Q: What does ML-r2SCAN and r2SCAN+rVV10 give for IrSiS (space group P2_1)?
A: The static ε_r is 18.